# Properties predicted by machine learning

1. SZn2 (Fm-3m): ML-r2SCAN G 19 GPa
2. C5Ta2Ti4 (I4/mmm): ML-r2SCAN+rVV10 G 184 GPa